Q: What does ML-HSE06 give for Au on S's site in BaS4O8(PO4)2 (space group I-42m) (remark: further charges may be stable)?
A: The (0/-) CTL above the VBM is 2.67 eV.

Task: estimate the ML-r²SCAN with HSE06 band edges result for a Ga dopant on an O site in RbTmO2 (space group R-3m) (remark: further charges may be stable; 4f levels left out).
Answer: (0/-) CTL above the VBM 3.65 eV

Q: What does ML-r²SCAN with HSE06 band edges give for a N dopant on an O site in LaCuOSe (space group P4/nmm) (remark: further charges may be stable)?
A: The (0/-) CTL above the VBM is 0.02 eV.

Task: estimate the ML-HSE06 result for an O vacancy defect in Cu4OI2 (space group P-42m) (remark: further charges may be stable).
Answer: (0/-) CTL above the VBM 0.95 eV

Q: What does ML-r²SCAN+rVV10 with HSE06 band edges give for Li on Hg's site in HgCd2Se3 (space group Cc) (remark: further charges may be stable)?
A: The (0/-) CTL above the VBM is 0.01 eV.

Q: What does ML-HSE06 give for a N dopant on an O site in BaSrSiO4 (space group P21/c) (remark: further charges may be stable)?
A: The (0/-) CTL above the VBM is 2.63 eV.

Task: estimate the ML-r²SCAN with HSE06 band edges result for Al on Sn's site in Cu2MgSnS4 (space group I-42m) (remark: further charges may be stable).
Answer: (0/-) CTL above the VBM 0.10 eV

Q: What does ML-HSE06 give for V on Ge's site in BaGeTeO6 (space group P-6c2) (remark: further charges may be stable)?
A: The (0/-) CTL above the VBM is 3.62 eV.

Q: What does ML-HSE06 give for Co on Ba's site in BaSiN2 (space group Cmce) (remark: further charges may be stable)?
A: The (0/-) CTL above the VBM is 2.08 eV.

Q: What does ML-r²SCAN+rVV10 with HSE06 band edges give for C on Se's site in BaHgSe2 (space group Pmc21) (remark: further charges may be stable)?
A: The (0/-) CTL above the VBM is 1.23 eV.

Q: What does ML-DD-RSH-CAM give for In on C's site in Mg2C (space group Fm-3m) (remark: further charges may be stable)?
A: The (0/-) CTL above the VBM is 1.23 eV.

Q: What does ML-HSE06 give for a F vacancy defect in Rb3Sb2F9 (space group P21/c) (remark: further charges may be stable)?
A: The (0/-) CTL above the VBM is 4.18 eV.

Task: estimate the ML-HSE06 result for a Li dopant on a Zn site in Cd2ZnSe2S (space group Cmc21) (remark: further charges may be stable).
Answer: (0/-) CTL above the VBM 0.10 eV

Task: estimate the ML-r²SCAN+rVV10 with HSE06 band edges result for a Li dopant on a Ca site in CaSiF6 (space group R-3) (remark: further charges may be stable).
Answer: (0/-) CTL above the VBM 3.17 eV

Q: What does ML-r²SCAN with HSE06 band edges give for a Sr dopant on a K site in KGaMo2O8 (space group C2/c) (remark: further charges may be stable)?
A: The (0/-) CTL above the VBM is 5.07 eV.

Task: estimate the ML-HSE06 result for Li vacancy in Li8Nb2O9 (space group P-1) (remark: further charges may be stable).
Answer: (0/-) CTL above the VBM 0.93 eV